Output of a DFT surrogate (not calculations).

AlPoI [Pmn21], palladium-on-aluminum substitution by an ML model of the study of a defect (r²SCAN+rVV10, against HSE06's band edges, with one trapped carrier's self-interaction removed) (remark: further charges may be stable) => mid-gap defect formation energy in the most favourable chemical-potential limit 2.20 eV
Rh3Se8/InP (100) interface by ML-r²SCAN with HSE06 band edges (remark: this method failed a lab check) => n-type Schottky barrier 0.38 eV
amorphous AlScHfOx (Al:Sc:Hf = 42:36:22) by ML-DFT (r2SCAN) (remark: a learned potential made the glass) => static dielectric constant 15.1
amorphous Si67C23H10 at 2.515 g/cm³ by ML-DFT (r2SCAN) (remark: a learned potential made the glass) => static dielectric constant 16.1
body-centered cubic zinc metal, Ta as a dilute alloying solute by ML-DFT (r2SCAN) => ΔH_sol (elemental solute reference) 0.90 eV
brownmillerite barium indium oxide, (010) surface by an ML model of the study of adsorption in HSE06+D4 (starting from r²SCAN's structures) => E_ads(F) from HSE06+D4 -0.04 eV
Al0.125Ga0.875As0.4375P0.5625/SiGe (Ge fraction 0.09375) heterostructure grown on InAs0.125P0.875(001) by ML-HSE06 with spin–orbit coupling (remark: this method failed a lab check) => valence band offset ΔEv (positive if lower in the second layer) -0.11 eV
ZrGe on AlGaN2(000-1) by ML-DFT (r2SCAN) => interfacial energy 0.96 J/m^2
Y3Si3HgGe9Te19 [R3] by ML-r²SCAN+rVV10 => bulk modulus K 25.1 GPa
Mn2HgMoO6 [I4/m] by ML-r²SCANh => electronic part of the relative permittivity (εel) 5.87
Hf3GeO8 [P21/m], temperature: 300 by ML-DFT (r2SCAN) => average LTC at 300 K excluding isotope scattering, from r2SCAN Boltzmann transport calculations 5.4 W/(m K)
crystalline MoW on amorphous SiO2 by ML-DFT (r2SCAN) (remark: a learned potential made the glass; this method failed a lab check) => effective work function (EWF) 4.21 eV
ScPt3/GaN (10-10) interface by ML-DFT (r2SCAN) => interfacial energy 1.15 J/m^2
a-B0.7Ba0.3O1.35 gate dielectric on 4H-SiC by ML-r²SCAN with hybrid band edges (remark: a learned potential made the glass; this method failed a lab check) => CBO (insulator relative to the semiconductor) 1.50 eV
hexagonal GaN (0001)A/cubic ZnS (110) by ML-r²SCAN+rVV10 (remark: this method failed a lab check) => separation work 1.43 J/m^2
CaMoO4 (112) (scheelite structure) covered by TiN (001) by ML-r²SCAN+rVV10 with HSE06 band edges => n-type Schottky barrier 0.34 eV
YCu5 (10-10)/Sr2Si (001) by ML-r²SCAN+rVV10 (remark: this method failed a lab check) => separation work 1.76 J/m^2
ZnFeYO4 [Imma] by ML-r²SCAN+U => me* 7.5 m_0
La2YTa2CuO12 [C2/c] by ML-HSEsol => static εr 20.4
SrV3O7 [Pnma], (110) surface, from the bulk band edges by ML-hybrid DFT (HSE06) => ionization potential (IP) 6.44 eV
monolayer TiS3 in contact with Pt3Sn (111) by ML-r²SCAN+rVV10 with HSE06 band edges (remark: this method failed a lab check) => n-type Schottky barrier 0.21 eV
HgZn2S3 [Cc], sulfur-on-zinc antisite defect, at the defect's most favorable μ limit by ML-r²SCAN with HSE06 band edges (remark: further charges may be stable) => defect formation energy with EF halfway between the VBM and CBM 2.11 eV
a-GaO1.09N0.27 gate dielectric on InAlAs2 by ML-r²SCAN with hybrid band edges (remark: a learned potential made the glass; this method failed a lab check) => CBO (insulator relative to the semiconductor) -0.42 eV
HTlCd2O4 [I4/mmm] by ML-hybrid DFT (HSE06) => predicted band gap 0.75 eV
Sr2Rh3Zn [R-3m], Rh migration by the interstitial mechanism, path: the easiest by ML-r²SCAN on a learned potential's paths => migration energy 0.71 eV
SiAsS3 [R-3], at 300 K by ML-r²SCAN+rVV10 => isotopically pure κph 3.6 W/(m K)
amorphous hafnium titanium zirconium oxide (Hf0.5Ti0.34Zr0.16O2) by ML-r²SCAN with HSE06's shift (remark: a learned potential made the glass; this method failed a lab check) => predicted E_Tauc 4.30 eV
Cr3Ga on ZnO(000-1) by ML-r²SCAN with HSE06 band edges (remark: this method failed a lab check) => n-type Schottky barrier -0.06 eV
Mg3UN4 [I4/mmm] by ML-DFT (r2SCAN) => bulk modulus K 160 GPa
MgZrScAs5Se12 [P4] by ML-hybrid DFT (HSE06) => predicted band gap 1.37 eV
Zn(0001) on AlN(11−20) (wurtzite structure) by ML-r²SCAN+rVV10 with HSE06 band edges => n-type Schottky barrier 2.65 eV
Ta6Si5 [P4/m] by ML-DFT (PBEsol) => resistivity ρ at 300 K 68 μΩ cm